Subject: Pb2S5Sb2 ML-estimated volume per atom
Hi, the value is 25.2 Å³.